A fitted model's guesses for materials that may not exist (not calculations)

## Sr₂Al₂Mo₆As₄O₂₅ (P1̄)
ML-HSE results
normal-incidence reflectance below the band gap: 0.12

## PdGeS (P2₁3)
ML-r²SCAN results
normal-incidence reflectance below the band gap: 0.45

## Ba₁₅Ca₂CdO₁₈ (C2/m)
ML-HSE results
normal-incidence reflectance below the band gap: 0.10

## K3LiMnCl6 (R-3c)
ML-r²SCAN+U+rVV10 and HSE06 results
normal-incidence reflectance below the band gap: 0.056

## Sr₃CoNb₂O₉ (P3̄m1)
ML-r²SCAN+U and HSE06 results
normal-incidence reflectance below the band gap: 0.13

## Sr₂ZnPb₂SeO₁₀ (P1̄)
ML-HSE results
normal-incidence reflectance below the band gap: 0.12

## Ta₉PO₂₅ (I4̄)
ML-HSE results
normal-incidence reflectance below the band gap: 0.12

## LiVF₆ (P1̄)
ML-r²SCAN+U and HSE06 results
normal-incidence reflectance below the band gap: 0.046

## KTlAl₂Br₈ (R3̄)
ML-HSE results
normal-incidence reflectance below the band gap: 0.07

## Al31VO48 (R3)
ML-HSE results
normal-incidence reflectance below the band gap: 0.08

## Mn4P2O9 (P-4m2)
ML-r²SCAN+U and HSE06 results
normal-incidence reflectance below the band gap: 0.07

## RaMn(PO₄)₂ (C2/m)
ML-r²SCAN+U and HSE06 results
normal-incidence reflectance below the band gap: 0.09

## CuPS (Pnma)
ML-r²SCAN results
normal-incidence reflectance below the band gap: 0.30

## Ba₂Cd(OH)₆ (P2₁/c)
ML-HSE results
normal-incidence reflectance below the band gap: 0.07

## Rb₆Y₄Tl₃Bi₂Cl₂₇ (P1̄)
ML-r²SCAN and r²SCAN+rVV10 results
normal-incidence reflectance below the band gap: 0.07

## Pb2HgCdSe4 (I-42m)
ML-r²SCAN and r²SCAN+rVV10 results
normal-incidence reflectance below the band gap: 0.30

## Ba₃AuF₁₀ (Cmcm)
ML-r²SCAN and HSE06 results
normal-incidence reflectance below the band gap: 0.053

## RbHfIO₆ (P312)
ML-HSE results
normal-incidence reflectance below the band gap: 0.065

## Gd₂InSbO₇ (Imma)
ML-r²SCAN results
normal-incidence reflectance below the band gap: 0.12

## NaCa₃RuO₆ (R3̄c)
ML-r²SCAN and HSE06 results
normal-incidence reflectance below the band gap: 0.12

## Cs2TlCeCl6 (Fm-3m)
ML-r²SCAN and r²SCAN+rVV10 results
normal-incidence reflectance below the band gap: 0.068

## Sn2O(PO4)2 (C2/m)
ML-HSE results
normal-incidence reflectance below the band gap: 0.066

## RbSm₂AgS₄ (Cmcm)
ML-r²SCAN results
normal-incidence reflectance below the band gap: 0.17

## BaNdSe₂F (P4/mmm)
ML-r²SCAN and r²SCAN+rVV10 results
normal-incidence reflectance below the band gap: 0.15

## Ca₂SiVO₇ (Cm)
ML-r²SCAN+U and HSE06 results
normal-incidence reflectance below the band gap: 0.07

## La₂(SO₄)₃ (C2/c)
ML-r²SCAN results
normal-incidence reflectance below the band gap: 0.059

## Lu₃VO₇ (P1̄)
ML-r²SCAN results
normal-incidence reflectance below the band gap: 0.14

## AgAlTeS (Cc)
ML-HSE results
normal-incidence reflectance below the band gap: 0.18

## Zn₂Hg₂Se₃O (P4̄3m)
ML-HSE results
normal-incidence reflectance below the band gap: 0.22

## Ba₂PbO₃ (P2₁/c)
ML-r²SCAN results
normal-incidence reflectance below the band gap: 0.13

## HfSnO₄ (P2/c)
ML-HSE results
normal-incidence reflectance below the band gap: 0.11

## Li₃Y(BO₃)₂ (Immm)
ML-HSE results
normal-incidence reflectance below the band gap: 0.063